Sr6PN2I3 [C2/m] was studied in ML-r2SCAN+rVV10, where its electron DOS mass mde equals 1.0 mₑ.

Within ML-r2SCAN, Cs3YSe3 [R-3] is found to have an electron DOS mass mde of 0.8 mₑ.

HfSi2O6 [C2/c] was studied in ML-r2SCAN, where its electron DOS mass mde equals 9 mₑ.

Li3Bi2SbO6 [C2/m] was studied in ML-r2SCAN, where its electron DOS mass mde equals 1.0 mₑ.

Within ML-r2SCAN, PtZnBi2O6 [P21/c] is found to have an electron DOS mass mde of 1.3 mₑ.

Within ML-r2SCAN+rVV10, SnH5C2VO3 [Cc] is found to have an electron DOS mass mde of 9 mₑ.

Within ML-r2SCAN, HfTe3N9 [Cc] is found to have an electron DOS mass mde of 4 mₑ.

Within ML-r2SCAN, MgAg2As2S6 [P-1] is found to have an electron DOS mass mde of 1.0 mₑ.

In2CuSiO6 [P1] was studied in ML-r2SCAN, where its electron DOS mass mde equals 9 mₑ.

Within ML-r2SCAN+U, RuSrF5 [P21/c] is found to have an electron DOS mass mde of 20 mₑ.

NbAlF6 [P-1] was studied in ML-r2SCAN+U, where its electron DOS mass mde equals 13 mₑ.

Ir2Li2Ca5O12 [P1] was studied in ML-r2SCAN, where its electron DOS mass mde equals 9 mₑ.

C2H6Pt3Cl6N2O2 [Pnnm] was studied in ML-r2SCAN+rVV10, where its electron DOS mass mde equals 2.4 mₑ.

PaCs2At5F [C2/m] was studied in ML-r2SCAN+rVV10, where its electron DOS mass mde equals 8 mₑ.

Within ML-r2SCAN+U, Ag2CaMnCl6 [R3] is found to have an electron DOS mass mde of 0.4 mₑ.

Gd2FrF7 [Cmmm] was studied in ML-r2SCAN, where its electron DOS mass mde equals 21 mₑ.

C28H24N2O4Cl2 [P-1] was studied in ML-r2SCAN+rVV10, where its electron DOS mass mde equals 7 mₑ.

Within ML-r2SCAN+rVV10, C12H12BrPS [P-1] is found to have an electron DOS mass mde of 5 mₑ.

Within ML-r2SCAN+rVV10, Ba2Rb6O5 [Cm] is found to have an electron DOS mass mde of 0.5 mₑ.

C24H24CuN6O8S2 [P-1] was studied in ML-r2SCAN+rVV10, where its electron DOS mass mde equals 10 mₑ.

magnesium molybdate (MgMoO4) [Pbcn] was studied in ML-r2SCAN, where its electron DOS mass mde equals 6 mₑ.

Within ML-r2SCAN+rVV10, PdGeO3 [Cmc21] is found to have an electron DOS mass mde of 5 mₑ.

Cs3SeF [Pm-3m] was studied in ML-r2SCAN+rVV10, where its electron DOS mass mde equals 0.4 mₑ.

Within ML-r2SCAN+U, TlAlF6 [Fm-3m] is found to have an electron DOS mass mde of 0.7 mₑ.